{"compound": "La2SnSe4", "space_group": "C2/m", "method": "ML-r2SCAN+rVV10 shifted to the HSE06 gap", "birefringence at 589 nm": 0.45}
{"compound": "NaDyCu12O16", "space_group": "Imm2, orthorhombic", "method": "ML-r²SCAN", "ε_2^inter(1.5 eV)": 6.3}
{"compound": "CuMnRu4Ga2", "space_group": "P4/mmm, tetragonal", "method": "ML-r²SCAN", "speed of longitudinal sound waves [km/s]": 5.88}
{"compound": "Rh3B", "space_group": "P6322, hexagonal", "method": "ML-r²SCAN", "Poisson's ratio (μ)": 0.381}
{"compound": "GdCu2InO4", "space_group": "P-3m1", "method": "ML-r²SCAN", "hole effective mass m_h* in the (001) plane [m₀]": 2.48}
{"compound": "RhAuSb2", "space_group": "Amm2, orthorhombic", "method": "ML-r²SCAN", "reflectance at a wavelength of 633 nm [%]": 56.9}
{"compound": "Mg5PtGa4", "space_group": "P4/mmm, tetragonal", "method": "ML-r²SCAN", "11 component of the elastic stiffness tensor in Voigt notation [GPa]": 72}
{"compound": "Y2OTe2", "space_group": "P21/c, monoclinic", "system": "calculated at 300 K", "method": "ML-r²SCAN", "ρc_v [MJ/(m³ K)]": 1.51}
{"compound": "UIn2Al3", "space_group": "P6/mmm", "method": "ML-r²SCAN", "reflectance at a wavelength of 550 nm [%]": 65.0}
{"compound": "MgBeSe2", "space_group": "I-42d, tetragonal", "method": "ML-r²SCAN", "atomization energy per atom [eV/atom]": 3.79}
{"compound": "La4Bi3S8", "space_group": "C2/m, monoclinic", "method": "ML-r2SCAN+rVV10", "square root of the mean-square Fermi velocity [×10⁵ m/s]": 7.50}
{"compound": "ordered Ba0.5Sr0.5TaSbO6", "space_group": "P1, triclinic", "method": "ML-r²SCAN", "n-type DOS effective mass [m₀]": 0.96}
{"compound": "PbCl2(001)/CaTe(100) interface", "method": "ML-r2SCAN+rVV10", "interface dipole [eV]": -0.13}
{"compound": "Sc2Zn21Ga14B3Au6", "space_group": "Cm, monoclinic", "method": "ML-r²SCAN", "minimum unscreened plasma frequency [eV]": 2.79}
{"compound": "Ga3AgAu20C3N", "space_group": "R-3m, rhombohedral", "method": "ML-r²SCAN", "ρλ along the worst axis [×10⁻¹⁶ Ω m²]": 21.7}
{"compound": "Sr3YAs3", "space_group": "P213, cubic", "method": "ML-r2SCAN+rVV10", "predicted band-gap deformation potential dE_g/d ln V [eV]": 1.62}
{"compound": "Sc6Sb2Se3P", "space_group": "C2/m", "method": "ML-r2SCAN+rVV10", "minimum unscreened plasma frequency [eV]": 2.54}
{"compound": "Ga2NiIr6Pt5Au2", "space_group": "Pmm2, orthorhombic", "method": "ML-r²SCAN", "width of the energy range where the principal components of Re ε differ in sign [eV]": 0.000}
{"compound": "Ca11H10N2O3", "space_group": "P21/m, monoclinic", "method": "ML-r2SCAN+rVV10 shifted to the HSE06 gap", "birefringence at 589 nm": 0.033}
{"compound": "CsHoO2", "space_group": "P63/mmc, hexagonal", "method": "ML-HSE06", "mean atomic volume [Å³/atom]": 18.2}
{"compound": "YRhO3", "space_group": "C2/c", "method": "ML-r²SCAN", "minimal lattice thermal conductivity (k_min) [W/mK]": 1.33}
{"compound": "Ba2Np2GeAsS7F3", "space_group": "P-1, triclinic", "method": "ML-r2SCAN+rVV10", "hole density-of-states effective mass [m₀]": 11.1}
{"compound": "CoGa2Al8", "space_group": "Immm, orthorhombic", "method": "ML-r²SCAN", "ρλ product along the best axis [×10⁻¹⁶ Ω m²]": 11.3}
{"compound": "Cu3ZnBeO5", "space_group": "Cm, monoclinic", "method": "ML-r2SCAN+U", "B [GPa]": 134}